{"compound": "amorphous Zr51Al38Hf11 oxide", "method": "ML-r²SCAN", "remark": "a learned potential made the glass", "static relative permittivity": 17.8}
{"compound": "amorphous Si51B32La17 oxynitride with 19% N", "method": "ML-r²SCAN", "remark": "a learned potential made the glass", "static relative permittivity": 7.8}
{"compound": "amorphous P59Si23Ta12La6 oxide", "method": "ML-r²SCAN", "remark": "a learned potential made the glass", "static relative permittivity": 6.48}
{"compound": "melt-quenched amorphous yttrium phosphorus oxide (Y0.64P0.36O1.86)", "method": "ML-r²SCAN", "remark": "a learned potential made the glass", "static relative permittivity": 12.4}
{"compound": "melt-quenched amorphous (Si0.51Hf0.49)O2", "method": "ML-r²SCAN", "remark": "a learned potential made the glass", "static relative permittivity": 8.9}
{"compound": "melt-quenched amorphous hafnium silicon aluminum oxide (Hf0.57Si0.3Al0.13O1.935)", "method": "ML-r²SCAN", "remark": "a learned potential made the glass", "static relative permittivity": 11.8}
{"compound": "amorphous Mg52Si48 oxynitride with 41% N", "method": "ML-r²SCAN", "remark": "a learned potential made the glass", "static relative permittivity": 9.1}
{"compound": "amorphous Hf58Ta32K10 oxide", "method": "ML-r²SCAN", "remark": "a learned potential made the glass", "static relative permittivity": 17.5}
{"compound": "amorphous Ti55Al45 oxide", "method": "ML-r²SCAN", "remark": "a learned potential made the glass", "static relative permittivity": 18.7}
{"compound": "amorphous Bi79B21 oxide", "method": "ML-r²SCAN", "remark": "a learned potential made the glass", "static relative permittivity": 23.6}
{"compound": "melt-quenched amorphous Hf23.5Zr10Ca6.4O33.7N26.5", "method": "ML-r²SCAN", "remark": "a learned potential made the glass", "static relative permittivity": 23.2}
{"compound": "amorphous Si93B7 oxide", "method": "ML-r²SCAN", "remark": "a learned potential made the glass", "static relative permittivity": 3.70}
{"compound": "melt-quenched amorphous (Ge0.52Hf0.34Ti0.14)O2", "method": "ML-r²SCAN", "remark": "a learned potential made the glass", "static relative permittivity": 11.7}
{"compound": "melt-quenched amorphous (Ga0.78Lu0.22)2O3", "method": "ML-r²SCAN", "remark": "a learned potential made the glass", "static relative permittivity": 12.1}
{"compound": "melt-quenched amorphous ITO (Sn:In = 86:14)", "method": "ML-r²SCAN", "remark": "a learned potential made the glass", "static relative permittivity": 14.9}
{"compound": "melt-quenched amorphous Se-Ge-Fe (35 at.% Ge and 11 at.% Fe, balance Se)", "method": "ML-r²SCAN", "remark": "a learned potential made the glass", "static relative permittivity": 15.3}